Q: What does ML-r2SCAN shifted to the HSE06 gap+SOC give for Sc₂H₂Br₃Cl (space group P3m1)?
A: The n_∞ is 2.19.

Task: estimate the ML-r2SCAN shifted to the HSE06 gap result for SrMg₂As₂ (space group I4/mmm).
Answer: n_∞ 2.91

Q: What does ML-r2SCAN+rVV10 shifted to the HSE06 gap give for ThSe₂ (space group P-3m1)?
A: The n_∞ is 2.56.

Q: What does ML-r2SCAN+U shifted to the HSE06 gap give for Li₅Fe₅Si₇O₂₄ (space group P1)?
A: The n_∞ is 1.67.

Task: estimate the ML-r2SCAN+rVV10 shifted to the HSE06 gap result for K₂LiPaS₄ (space group P2/m).
Answer: n_∞ 2.18

Q: What does ML-r2SCAN+rVV10 shifted to the HSE06 gap give for CsTlPaTe₃ (space group Cmcm)?
A: The n_∞ is 2.51.

Task: estimate the ML-r2SCAN+rVV10 shifted to the HSE06 gap result for C7H11N3O4 (space group R3m).
Answer: n_∞ 1.63

Task: estimate the ML-r2SCAN shifted to the HSE06 gap result for WFe₂P₁₂ (space group C2/c).
Answer: n_∞ 4.19

Q: What does ML-r2SCAN+rVV10 shifted to the HSE06 gap give for RbLi₃In₂₀I₂₄ (space group C2/m)?
A: The n_∞ is 2.66.

Task: estimate the ML-r2SCAN shifted to the HSE06 gap+SOC result for K₂NaGaH₆ (space group Fm-3m).
Answer: n_∞ 1.79

Q: What does ML-r2SCAN+U shifted to the HSE06 gap give for MgCdTeO6 (space group P312)?
A: The n_∞ is 1.90.

Task: estimate the ML-r2SCAN shifted to the HSE06 gap result for Sr₃(BO₃)As (space group P6₃/mmc).
Answer: n_∞ 2.16

Q: What does ML-r2SCAN+U shifted to the HSE06 gap give for Na₄FeB₃O₈ (space group P1)?
A: The n_∞ is 1.60.

Task: estimate the ML-r2SCAN+rVV10 shifted to the HSE06 gap result for Se₁₂H₃₆Cl₃CrO₆Ge₆ (space group R-3).
Answer: n_∞ 1.91

Task: estimate the ML-r2SCAN shifted to the HSE06 gap result for Li₃Sc₃MnO₈ (space group R-3).
Answer: n_∞ 2.02

Task: estimate the ML-r2SCAN shifted to the HSE06 gap result for CaMgCe₂O₆ (space group P3₁).
Answer: n_∞ 2.09

Q: What does ML-r2SCAN+rVV10 shifted to the HSE06 gap give for BAsO₄ (space group Cc)?
A: The n_∞ is 1.69.

Task: estimate the ML-r2SCAN+rVV10 shifted to the HSE06 gap result for S17H13BrO2Se (space group P-1).
Answer: n_∞ 2.04

Task: estimate the ML-r2SCAN shifted to the HSE06 gap result for Rb₂TeF₈ (space group Imm2).
Answer: n_∞ 1.432

Q: What does ML-r2SCAN+rVV10 shifted to the HSE06 gap give for BeCNO (space group P3)?
A: The n_∞ is 1.77.

Q: What does ML-r2SCAN+rVV10 shifted to the HSE06 gap give for Ag₃Cd₂Br₃Cl₄ (space group Immm)?
A: The n_∞ is 1.98.

Task: estimate the ML-r2SCAN shifted to the HSE06 gap result for SrCdRu₂O₈ (space group P6₃/m).
Answer: n_∞ 2.08

Task: estimate the ML-r2SCAN shifted to the HSE06 gap result for LaHfSbO₆ (space group P-31c).
Answer: n_∞ 1.90

Task: estimate the ML-r2SCAN+rVV10 shifted to the HSE06 gap result for Fr3RbPa4P8 (space group R-3m).
Answer: n_∞ 3.03

Task: estimate the ML-r2SCAN+rVV10 shifted to the HSE06 gap result for Cs5LiZn2Sb2P6 (space group Cc).
Answer: n_∞ 2.62

Q: What does ML-r2SCAN+rVV10 shifted to the HSE06 gap give for RbKNaCl₃ (space group P2₁/m)?
A: The n_∞ is 1.535.

Task: estimate the ML-r2SCAN+U shifted to the HSE06 gap result for BaLa3Cr3TiO12 (space group Pmmm).
Answer: n_∞ 2.25

Q: What does ML-r2SCAN shifted to the HSE06 gap give for Ca(BH₄)₂ (space group Fddd)?
A: The n_∞ is 1.63.

Q: What does ML-r2SCAN+rVV10 shifted to the HSE06 gap give for CsSr₂Br₅ (space group Immm)?
A: The n_∞ is 1.75.

Task: estimate the ML-r2SCAN+rVV10 shifted to the HSE06 gap result for C₂₄H₂₆N₄Sc₂O₁₆ (space group P-1).
Answer: n_∞ 1.74

Q: What does ML-r2SCAN+U shifted to the HSE06 gap give for KGdNiO₃ (space group P1)?
A: The n_∞ is 1.90.

Q: What does ML-r2SCAN shifted to the HSE06 gap give for Li₂SO₄ (space group Fddd)?
A: The n_∞ is 1.535.